Output of a DFT surrogate for known or invented materials (not simulated directly):

When the junction between β-(Al$_{x}$Ga$_{1-x}$)$_{2}$O$_{3}$ (x = 0.375) and β-(Al$_{x}$Ga$_{1-x}$)$_{2}$O$_{3}$ (x = 0.75), strained to β-AlIn$_{0.25}$Ga$_{0.75}$O$_{3}$ (010) is calculated with an ML model of a dielectric-dependent hybrid + SOC (remark: this method failed a lab check), the barrier height for electrons going from β-Al$_{0.75}$Ga$_{1.25}$O$_{3}$ to β-Al$_{1.5}$Ga$_{0.5}$O$_{3}$ is 0.71 eV.

When the junction between KTaO$_{3}$ and Ba$_{x}$Sr$_{1-x}$TiO$_{3}$ (x = 0.5), strained to BaTiO$_{3}$ (001) is calculated with an ML model of a dielectric-dependent hybrid + SOC (remark: this method failed a lab check), the barrier height for electrons going from KTaO$_{3}$ to Ba$_{0.5}$Sr$_{0.5}$TiO$_{3}$ is -0.11 eV.

We ran an ML model of a dielectric-dependent hybrid + SOC on Ca0.5Pb0.5Zr0.75Sn0.25O3/Ba0.5Sr0.5ZrO3 on CaZrO3(001) (remark: this method failed a lab check) and found that its barrier height for electrons going from Ca$_{0.5}$Pb$_{0.5}$Zr$_{0.75}$Sn$_{0.25}$O$_{3}$ to Ba$_{0.5}$Sr$_{0.5}$ZrO$_{3}$ is -0.29 eV.

We ran an ML model of a dielectric-dependent hybrid + SOC on Ba0.5Pb0.5TiO3/AgNbO3 on BiScO3(001) (remark: this method failed a lab check) and found that its barrier height for electrons going from Ba$_{0.5}$Pb$_{0.5}$TiO$_{3}$ to AgNbO$_{3}$ is -0.35 eV.

We ran an ML model of a dielectric-dependent hybrid + SOC on the junction between BiGaO$_{3}$ and K$_{0.5}$Na$_{0.5}$Nb$_{0.5}$Sb$_{0.5}$O$_{3}$, strained to NaNbO$_{3}$ (001) (remark: this method failed a lab check) and found that its barrier height for electrons going from BiGaO$_{3}$ to K$_{0.5}$Na$_{0.5}$Nb$_{0.5}$Sb$_{0.5}$O$_{3}$ is 0.44 eV.

We ran an ML model of a dielectric-dependent hybrid + SOC on the junction between Ba$_{x}$Sr$_{1-x}$HfO$_{3}$ (x = 0.5) and LaScO$_{3}$, strained to K$_{0.5}$Ag$_{0.5}$TaO$_{3}$ (001) (remark: this method failed a lab check) and found that its barrier height for electrons going from Ba$_{0.5}$Sr$_{0.5}$HfO$_{3}$ to LaScO$_{3}$ is 0.77 eV.

We ran an ML model of a dielectric-dependent hybrid + SOC on SrGeO3/AgSbO3 on Sr0.5Pb0.5Zr0.25Sn0.75O3(001) (remark: this method failed a lab check) and found that its barrier height for electrons going from SrGeO$_{3}$ to AgSbO$_{3}$ is -0.70 eV.

We ran an ML model of a dielectric-dependent hybrid + SOC on the junction between YLuO$_{3}$ and Ba$_{x}$Pb$_{1-x}$SnO$_{3}$ (x = 0.5), strained to PbHfO$_{3}$ (001) (remark: this method failed a lab check) and found that its barrier height for electrons going from YLuO$_{3}$ to Ba$_{0.5}$Pb$_{0.5}$SnO$_{3}$ is -3.70 eV.

We ran an ML model of a dielectric-dependent hybrid + SOC on β-Al1.5Ga0.5O3/β-AlGaO3 on β-Al0.5Ga1.5O3(010) (remark: this method failed a lab check) and found that its barrier height for electrons going from β-Al$_{1.5}$Ga$_{0.5}$O$_{3}$ to β-AlGaO$_{3}$ is -0.40 eV.

We ran an ML model of a dielectric-dependent hybrid + SOC on the junction between PbZr$_{x}$Ti$_{1-x}$O$_{3}$ (x = 0.75) and Y$_{x}$Bi$_{1-x}$ScO$_{3}$ (x = 0.5), strained to PbZrO$_{3}$ (001) (remark: this method failed a lab check) and found that its barrier height for electrons going from PbZr$_{0.75}$Ti$_{0.25}$O$_{3}$ to Y$_{0.5}$Bi$_{0.5}$ScO$_{3}$ is 0.67 eV.

When Ba0.5Pb0.5HfO3/KTaO3 on SrHf0.5Ge0.5O3(001) is calculated with an ML model of a dielectric-dependent hybrid + SOC (remark: this method failed a lab check), the barrier height for electrons going from Ba$_{0.5}$Pb$_{0.5}$HfO$_{3}$ to KTaO$_{3}$ is -1.05 eV.

We ran an ML model of a dielectric-dependent hybrid + SOC on the junction between CaSnO$_{3}$ and LaAl$_{x}$Sc$_{1-x}$O$_{3}$ (x = 0.5), strained to SrTiO$_{3}$ (001) (remark: this method failed a lab check) and found that its barrier height for electrons going from CaSnO$_{3}$ to LaAl$_{0.5}$Sc$_{0.5}$O$_{3}$ is 2.00 eV.

We ran an ML model of a dielectric-dependent hybrid + SOC on the junction between β-AlGaO$_{3}$ and β-AlIn$_{x}$Ga$_{1-x}$O$_{3}$ (x = 0.5), strained to β-Al$_{0.25}$Ga$_{1.75}$O$_{3}$ (−201) (remark: this method failed a lab check) and found that its barrier height for electrons going from β-AlGaO$_{3}$ to β-AlIn$_{0.5}$Ga$_{0.5}$O$_{3}$ is -0.61 eV.

We ran an ML model of a dielectric-dependent hybrid + SOC on Ba0.5Pb0.5TiO3/Ba0.5Pb0.5SnO3 on KTa0.5Nb0.5O3(001) (remark: this method failed a lab check) and found that its barrier height for electrons going from Ba$_{0.5}$Pb$_{0.5}$TiO$_{3}$ to Ba$_{0.5}$Pb$_{0.5}$SnO$_{3}$ is -0.09 eV.

When Ba0.5Pb0.5TiO3/AgTa0.75Nb0.25O3 on LaInO3(001) is calculated with an ML model of a dielectric-dependent hybrid + SOC (remark: this method failed a lab check), the barrier height for electrons going from Ba$_{0.5}$Pb$_{0.5}$TiO$_{3}$ to AgTa$_{0.75}$Nb$_{0.25}$O$_{3}$ is 0.12 eV.

When the junction between Ba$_{x}$Sr$_{1-x}$HfO$_{3}$ (x = 0.5) and LaGa$_{x}$Sc$_{1-x}$O$_{3}$ (x = 0.25), strained to Y$_{0.5}$Bi$_{0.5}$Al$_{0.25}$Sc$_{0.75}$O$_{3}$ (001) is calculated with an ML model of a dielectric-dependent hybrid + SOC (remark: this method failed a lab check), the barrier height for electrons going from Ba$_{0.5}$Sr$_{0.5}$HfO$_{3}$ to LaGa$_{0.25}$Sc$_{0.75}$O$_{3}$ is 0.97 eV.